Estimates, from a fitted model

ML-estimated band gap energy [eV]:
NaBZn₂O₃Cl₂ (No. 155): 6.2
Sm1.9Gd0.1O3: 5.0
SiLaCNH₃Cl₃: 5.0
K3Dy2CuSe12: 1.5
TlBiTe₂S₆ (No. 4): 1.4
CsNd₂K₃Te₅: 1.9
CsTb₀.₉₉Ce₀.₀₁S₂: 3.6
KTiSbO5: 3.2
CdErO₃: 3.5
Cu₁.₇₇Bi₀.₂₃O: 2.0
K₂Eu₃Si₂Se₈ (No. 220): 2.1
CaBe₂Sb₂O₈: 4.3
P₀.₁V₀.₉SbS₂O₈: 2.5
Sr₃Er₂(PS₄)₄: 3.1
InAgSeO: 1.2
Er2Cd4S5Se2: 2.4
LaMgPO: 2.1
Li₄SeO₅: 4.7
SrTiO₁.₂Se₁.₈: 0.65
RuSi₀.₅₁Ge₀.₄₉ (No. 198): 0.18
Mg₁.₉₂SnPb₀.₀₈O₄: 4.4
Rb₄CuSb₂Cl₁₂ (No. 12): 1.3
Ge₀.₁Pb₀.₉₉S₀.₀₁Se₀.₉: 0.32
LuMn₀.₉B₀.₁O₃: 1.4
Ba3Nb2(TeO4)4: 3.6
RbB(SO₄)₂ (No. 147): 7.9
MnSb₂MoO₇: 2.3
Cu₂Ca₀.₈Mn₀.₂GeO₄ (No. 31): 2.3
In₀.₀₄Ga₀.₉₆As: 1.3
Cs₂Mn₀.₀₆Hg₅.₉₄S₇: 1.6
BaSm₂O₄: 4.7
Ba₃Bi₄Se₉: 0.66